| formula | theory | remark | result |
|---|---|---|---|
| amorphous Hf60Si40 oxynitride with 40% N | ML-r²SCAN+rVV10 | a learned potential made the glass | formation energy -2.57 eV/atom |
| a-Ba3C2 (mass density 2.981 g cm⁻³) | ML-r²SCAN+rVV10 | a learned potential made the glass | Young's modulus 60 GPa |